Machine-learning estimates, not calculations

## film of CuAu-I-type MnPt(001) on cubic ZnS(100)
estimated r2SCAN+rVV10 results
remark: this method failed a lab check: work of separation
work of separation per unit area: 1.9 J/m2

## film of trigonal NiTe2(0001) on monoclinic PbTi3O7(001)
estimated r2SCAN+rVV10 results
remark: this method failed a lab check: work of separation
work of separation per unit area: 0.5 J/m2

## film of cubic TiC(100) on cubic InP(110)
estimated r2SCAN+rVV10 results
remark: this method failed a lab check: work of separation
work of separation per unit area: 1 J/m2

## film of hexagonal SrAg5(0001) on hexagonal MoS2(0001)
estimated r2SCAN+rVV10 results
remark: this method failed a lab check: work of separation
work of separation per unit area: 0.9 J/m2

## film of orthorhombic FeAl3Si2(110) on hexagonal BaAgP(10-10)
estimated r2SCAN+rVV10 results
remark: this method failed a lab check: work of separation
work of separation per unit area: 1.2 J/m2

## Cmcm ScSi(010) on Pbcn Mo2C(101)
estimated r2SCAN+rVV10 results
work of separation per unit area: 3.7 J/m2

## P63/mmc Mg(10-10) on P63/mmc ScTe(10-10)
estimated r2SCAN+rVV10 results
work of separation per unit area: 0.5 J/m2

## film of trigonal Ti2O(01-11) on face-centered cubic Al(111)
estimated r2SCAN+rVV10 results
work of separation per unit area: 2.5 J/m2

## film of tetragonal TaO2(100) on α-Co2Si(101)
estimated r2SCAN+rVV10 results
work of separation per unit area: 2.1 J/m2

## film of hexagonal YCu5(10-10) on scheelite HfGeO4(001)
estimated r2SCAN+rVV10 results
remark: this method failed a lab check: work of separation
work of separation per unit area: 2.6 J/m2

## film of hexagonal ZrB2(0001) on trigonal CaCd2As2(0001)
estimated r2SCAN+rVV10 results
remark: this method failed a lab check: work of separation
work of separation per unit area: 2.3 J/m2

## Al(001) on Bi2O3(−101) (bismite structure)
estimated r2SCAN+rVV10 results
remark: this method failed a lab check: a work of adhesion's change between two substrates
interface separation energy: 1.1 J/m2

## film of TiSi2(010) [Fddd] on cubic TiCoSb(110)
estimated r2SCAN+rVV10 results
remark: this method failed a lab check: work of separation
work of separation per unit area: 2.8 J/m2

## I41md TaP(001) on Pm-3m LiTl(110)
estimated r2SCAN+rVV10 results
work of separation per unit area: 2.6 J/m2

## film of cubic BaSnO3(100) on cubic ZnSe2(100)
estimated r2SCAN+rVV10 results
work of separation per unit area: 0.7 J/m2

## film of trigonal Ni2In3(10-10) on tetragonal ZrH2(101)
estimated r2SCAN+rVV10 results
work of separation per unit area: 2 J/m2

## Pm-3m ScRh3(111) on Fm-3m Cu(111)
estimated r2SCAN+rVV10 results
work of separation per unit area: 3.6 J/m2

## F-43m InAs(100) on P42/mnm MgH2(110)
estimated r2SCAN+rVV10 results
work of separation per unit area: 0.6 J/m2

## film of cubic MgPd(100) on CsCl-type VTc(111)
estimated r2SCAN+rVV10 results
work of separation per unit area: 3.8 J/m2

## film of 3C-Ag(100) on cubic perovskite KTaO3(100)
estimated r2SCAN+rVV10 results
remark: this method failed a lab check: work of separation
work of separation per unit area: 0.4 J/m2

## film of hexagonal Sc5Ge3(0001) on hexagonal LiPd(0001)
estimated r2SCAN+rVV10 results
work of separation per unit area: 3.2 J/m2

## Fm-3m Ni(111) on P63/mmc AgCoO2(10-10)
estimated r2SCAN+rVV10 results
remark: this method failed a lab check: work of separation
work of separation per unit area: 2 J/m2

## Immm Ti3B4(001) on P213 FeSi(110)
estimated r2SCAN+rVV10 results
remark: this method failed a lab check: work of separation
work of separation per unit area: 4 J/m2

## Fm-3m La(100) on P63/mmc AlTi4N3(0001)
estimated r2SCAN+rVV10 results
work of separation per unit area: 2.6 J/m2

## film of hexagonal Re(10-10) on orthorhombic Mo2C(111)
estimated r2SCAN+rVV10 results
work of separation per unit area: 4.7 J/m2

## Pd(111) on ZnTiO3(10−14) (ilmenite structure)
estimated r2SCAN+rVV10 results
remark: this method failed a lab check: a work of adhesion's change between two substrates
interface separation energy: 1.2 J/m2

## film of body-centered cubic W(111) on body-centered cubic Nb(100)
estimated r2SCAN+rVV10 results
work of separation per unit area: 5.2 J/m2

## film of B2 HoHg(110) on rhombohedral Ge4As2Te7(0001)
estimated r2SCAN+rVV10 results
remark: this method failed a lab check: work of separation
work of separation per unit area: 1.5 J/m2

## film of hexagonal close-packed Os(0001) on trigonal CaMg2Bi2(0001)
estimated r2SCAN+rVV10 results
remark: this method failed a lab check: work of separation
work of separation per unit area: 2 J/m2

## film of L12 Ni3Si(111) on hexagonal AuSn(10-10)
estimated r2SCAN+rVV10 results
work of separation per unit area: 2.1 J/m2

## film of CsCl-type TbMg(110) on tetragonal Ba3In2O6(001)
estimated r2SCAN+rVV10 results
remark: this method failed a lab check: work of separation
work of separation per unit area: 2 J/m2

## film of cubic ScPt3(100) on anti-K2NiF4-type Ca4P2O(001)
estimated r2SCAN+rVV10 results
remark: this method failed a lab check: work of separation
work of separation per unit area: 2 J/m2